Learned estimates of DFT results (not simulated directly):

We ran ML-r²SCAN with spin–orbit coupling on CaBr<sub>2</sub> (Pbcn) and found that its conduction-band spin-splitting constant α is 0.0000 eV Å.
We ran ML-r²SCAN with spin–orbit coupling on Rb<sub>2</sub>CO<sub>3</sub> (Pnma) and found that its conduction-band spin-splitting constant α is 0.0000 eV Å.